Formula  Space group  Case  Theory  VBM depth below vacuum [eV]
LiCoCrO4  C2/c  (001)-oriented surface  ML-r2SCAN  4.7
ordered MnIn0.4Ga0.6AsS4  C2/c  (010)-oriented surface  ML-r2SCAN  5.5